These calculated values have been blurred a little, so none is exact

Q: What does approximate HSE06 give for an extra C atom between lattice sites in the first coordination shell of the As-on-Si substitution in silicon?
A: The charge-conserving binding energy for As_Si(+1) + C_i(-1) + e⁻ → As_Si–C_i(-1) is 0.55 eV.

Q: What does approximate HSE06 give for Ge replacing a La atom beside a F_O substitution in hexagonal La2O3 (P-3m1) (remark: a level of F_O(0) may be missing)?
A: The binding energy (positive if they attract) (between neutral defects) is 2.99 eV.

Task: estimate the approximate HSE06 result for F in place of one O atom next to a Fe_Ga substitution in β-Ga2O3.
Answer: binding energy for F_O(+1) + Fe_Ga(+1) → F_O–Fe_Ga(+2) -0.58 eV

Task: estimate the approximate HSE06 result for the La_Hf-H_i pair in monoclinic HfO2 (P21/c) (remark: the host may rearrange around La_Hf–H_i(+2); the host may rearrange around La_Hf(+1)).
Answer: binding energy (positive if they attract) (La_Hf(+1) + H_i(+1) → La_Hf–H_i(+2)) -0.43 eV

Task: estimate the approximate HSE06 result for the Ca_La-V_La complex in rhombohedral perovskite LaAlO3 (remark: Ca_La–v_La(-4) may not be converged).
Answer: binding energy evaluated at the conduction band's bottom -0.38 eV

Task: estimate the approximate HSE06 result for Sn on In's site next to W on In's site in bixbyite In2O3.
Answer: defect-pair binding energy for Sn_In(+1) + W_In(+3) → Sn_In–W_In(+4) -0.93 eV

Task: estimate the approximate HSE06 result for N at a site normally held by O as a nearest neighbour of a single N atom replacing O in α-quartz GeO2.
Answer: binding energy with the Fermi level at the conduction band's bottom -0.41 eV

Task: estimate the approximate HSE06 result for the 1NN complex of Te occupying one Sb site with a vacancy left by a missing Sb atom in zinc-blende GaSb (remark: the host may rearrange around Te_Sb–v_Sb(+2); Te_Sb–v_Sb can rearrange into a lower defect; v_Sb can rearrange into a lower defect).
Answer: complex binding energy with E_F at the valence band's top -0.01 eV